{"compound": "Al0.1875Ga0.8125As0.875P0.125/In0.125Al0.875P on GaP(001)", "method": "ML-HSE06 + SOC", "remark": "this method failed a lab check", "electron barrier from the first layer into the second [eV]": -0.49}
{"compound": "monoclinic Bi₂CdInRb", "space_group": "#11", "system": "(100) surface", "method": "ML-r²SCAN+rVV10", "surface energy [J/m²]": 0.38}
{"compound": "Ca₃Mo on top of Al₂O₃", "method": "ML-DFT (r2SCAN)", "remark": "a learned potential made the glass; this method failed a lab check", "effective work function [eV]": 3.30}
{"compound": "largely disordered Zr3Y on amorphous HfSiO4", "method": "ML-DFT (r2SCAN)", "remark": "a learned potential made the glass; this method failed a lab check", "effective work function [eV]": 3.74}
{"compound": "tetragonal O₆Sc₂TiZn", "space_group": "#85", "method": "ML-DFT (r2SCAN)", "bulk modulus [GPa]": 163}
{"compound": "amorphous SiO₂/HfO₂ stack with an oxide layer whose cations are 75% scandium and 25% rubidium", "method": "ML-DFT (r2SCAN)", "remark": "a learned potential made the glass; this method failed a lab check; the HfO2 is largely crystalline", "threshold shift [V]": -0.677}
{"compound": "bilayer Nb2PtS6", "method": "ML-r²SCAN+rVV10", "remark": "this method failed a lab check", "work of separation [J/m²]": 0.352}
{"compound": "monoclinic C₉H₁₄O₅", "space_group": "#4", "system": "(100) surface, from the bulk band edges", "method": "ML-r²SCAN+rVV10", "ionization potential [eV]": 5.96}
{"compound": "Ir(111) coating on YF₃(111)", "method": "ML-r²SCAN+rVV10", "remark": "this method failed a lab check", "work of separation [J/m²]": 0.63}
{"compound": "Si₀.₆₂₅Ge₀.₂₅Sn₀.₁₂₅/SiGe (21.875% Ge) heterojunction on Ge(001)", "method": "ML-HSE06 + SOC", "remark": "this method failed a lab check", "hole barrier from the first layer into the second [eV]": 0.10}
{"compound": "tetragonal CoO₂Rb", "space_group": "#129", "method": "ML-r²SCAN+U", "remark": "without LO-TO splitting", "top optical phonon [cm⁻¹]": 718}
{"compound": "cubic Bi₃Sc₇Ti₂Zn₁₂", "space_group": "#225", "method": "ML-DFT (r2SCAN)", "shear modulus [GPa]": 43.9}
{"compound": "ZrH on ZnO(000-1)", "method": "ML-r²SCAN with HSE06 band edges", "remark": "this method failed a lab check", "electron barrier [eV]": 0.08}
{"compound": "amorphous Si₂₂.₂Ti₉.₈Mg₅.₆O₄₈N₁₄.₄", "method": "ML-hybrid DFT (HSE06)", "remark": "a learned potential made the glass", "estimated gap with tail states [eV]": 3.27}
{"compound": "amorphous SiO₂/HfO₂ stack with an oxide layer whose cations are 50% cerium and 50% tin", "method": "ML-DFT (r2SCAN)", "remark": "a learned potential made the glass; this method failed a lab check; the HfO2 is largely crystalline", "threshold shift [V]": -0.310}
{"compound": "Fm-3m ThO2(111) on P63/mmc Zr(0001)", "method": "ML-r²SCAN+rVV10", "remark": "this method failed a lab check", "work of separation [J/m²]": 1.98}
{"compound": "rhombohedral CoCuPd₂", "space_group": "#166", "method": "ML-DFT (r2SCAN)", "plasma frequency [eV]": 6.54}
{"compound": "MgCu₂ on a 3C-SiC(110) substrate", "method": "ML-DFT (r2SCAN)", "interface energy [J/m²]": 2.16}
{"compound": "Ba₃Cd on top of HfO₂", "method": "ML-DFT (r2SCAN)", "remark": "a learned potential made the glass; this method failed a lab check", "effective work function [eV]": 3.23}
{"compound": "La2Ir3Si", "space_group": "R-3m", "method": "ML-DFT (r2SCAN)", "shear modulus [GPa]": 49.1}
{"compound": "InGaAs (75% In)/AlGaAs (43.75% Al) heterojunction on GaAs(001)", "method": "ML-HSE06 + SOC", "remark": "this method failed a lab check", "hole barrier from the first layer into the second [eV]": 0.50}
{"compound": "monoclinic GeS₂", "space_group": "#14", "system": "substitutional bromine on the sulfur site", "method": "ML-r²SCAN+rVV10 with HSE06 band edges", "remark": "further charges may be stable", "transition level above valence band (+1/0) [eV]": 2.05}
{"compound": "In₀.₆₂₅Ga₀.₃₇₅As₀.₄₃₇₅P₀.₅₆₂₅/In₀.₃₁₂₅Al₀.₆₈₇₅As₀.₁₂₅Sb₀.₈₇₅ heterojunction on InAs(001)", "method": "ML-HSE06 + SOC", "remark": "this method failed a lab check", "hole barrier from the first layer into the second [eV]": -0.35}
{"compound": "monoclinic B₇CIn₇Y₈", "space_group": "#11", "method": "ML-r²SCAN+rVV10", "estimated band gap [eV]": 0.00}